crystal & space group & case & functional & defect formation enthalpy ΔHf [eV] \\
\hline
Fr2KSb & Pmn21 & neutral vacancy on the Fr sublattice (VFr), Fr-rich limit & ML-r2SCAN+rVV10 & 1.2 \\
Cr8Pt4B19 & P-3m1 & neutral vacancy on the Cr sublattice (VCr), Cr-rich limit & ML-DFT-r2SCAN & 2.4 \\
Bi2O(SO4)2 & P-1 & neutral vacancy on the Bi sublattice (VBi), Bi-rich limit & ML-DFT-r2SCAN & 7.3 \\
PbCu2HgTe4 & I-42m & neutral vacancy on the Te sublattice (VTe), Te-rich limit & ML-r2SCAN+rVV10 & 1.0 \\
TaU2Cl6 & P-1 & neutral vacancy on the U sublattice (VU), U-rich limit & ML-r2SCAN+rVV10 & 2.1 \\
BaAl2HfO6 & C2/c & neutral vacancy on the O sublattice (VO), O-rich limit & ML-DFT-r2SCAN & 6.4 \\
LaGdZr2O8 & R3 & neutral O vacancy, O-rich & ML-DFT-HSE06 & 0.9 \\
La4Ag2O & I4/mmm & neutral vacancy on the O sublattice (VO), O-rich limit & ML-DFT-r2SCAN & 6.3 \\
Ti3CSe & Cmcm & neutral vacancy on the Ti sublattice (VTi), Ti-rich limit & ML-DFT-r2SCAN & 2.6 \\
LiMgAlSe3 & P21 & neutral vacancy on the Se sublattice (VSe), Se-rich limit & ML-DFT-r2SCAN & 3.8 \\
RbNaMoSeS3 & P21/m & neutral S vacancy, S-rich & ML-r2SCAN+rVV10 & 2.4 \\
Tl2Ag2GeTe4 & Fmm2 & neutral vacancy on the Ag sublattice (VAg), Ag-rich limit & ML-DFT-r2SCAN & 0.4 \\
Pr3NiC4 & C2/m & neutral vacancy on the C sublattice (VC), C-rich limit & ML-DFT-r2SCAN & 1.4 \\
Y3ReSi3 & C2/m & neutral vacancy on the Si sublattice (VSi), Si-rich limit & ML-DFT-r2SCAN & 2.8 \\
YPtAsS2 & Cmc21 & neutral vacancy on the S sublattice (VS), S-rich limit & ML-DFT-r2SCAN & 2.2 \\
CsIn2SO2F4 & P21/m & neutral vacancy on the F sublattice (VF), F-rich limit & ML-DFT-r2SCAN & 4.6 \\
Ca2YAlTe5 & P21/c & neutral vacancy on the Ca sublattice (VCa), Ca-rich limit & ML-r2SCAN+rVV10 & 5.1 \\
Cu2InRbTe4 & I-4 & neutral Cu vacancy, Cu-rich & ML-r2SCAN+rVV10 & 0.7 \\
K3PdH3 & P42/mnm & neutral vacancy on the Pd sublattice (VPd), Pd-rich limit & ML-DFT-r2SCAN & 1.6 \\
Ca3RuSi3 & C2/m & neutral vacancy on the Ca sublattice (VCa), Ca-rich limit & ML-DFT-r2SCAN & 2.4 \\
Hf5Si3 & P63/mcm & neutral Hf vacancy, Hf-rich & ML-DFT-r2SCAN & 2.7 \\
AlHf4C3 & P63/mmc & neutral vacancy on the C sublattice (VC), C-rich limit & ML-DFT-r2SCAN & 2.6 \\
Mo2CAs & P63/mmc & neutral vacancy on the As sublattice (VAs), As-rich limit & ML-DFT-r2SCAN & 1.6 \\
BaAg5 & P6/mmm & neutral Ba vacancy, Ba-rich & ML-DFT-r2SCAN & 2.4 \\
BaZn3In3 & P63/m & neutral vacancy on the In sublattice (VIn), In-rich limit & ML-DFT-r2SCAN & 0.6 \\
K2Cr3AuSe6 & C2/m & neutral vacancy on the Se sublattice (VSe), Se-rich limit & ML-DFT-r2SCAN & 2.1 \\
C8H5Mn2NO8 & Pbcn & neutral vacancy on the O sublattice (VO), O-rich limit & ML-DFT-r2SCAN & 3.9 \\
Sr2GeN3 & P-1 & neutral vacancy on the N sublattice (VN), N-rich limit & ML-DFT-r2SCAN & 0.7 \\
C6H6N6O3 & P21/m & neutral vacancy on the H sublattice (VH), H-rich limit & ML-DFT-r2SCAN & 2.0 \\
Rh3Au & P63/mmc & neutral vacancy on the Rh sublattice (VRh), Rh-rich limit & ML-DFT-r2SCAN & 0.8 \\
Ta7MgN12 & Pm & neutral vacancy on the N sublattice (VN), N-rich limit & ML-DFT-r2SCAN & 1.4 \\
TiAg2Cu & P4/mmm & neutral vacancy on the Cu sublattice (VCu), Cu-rich limit & ML-DFT-r2SCAN & 0.9 \\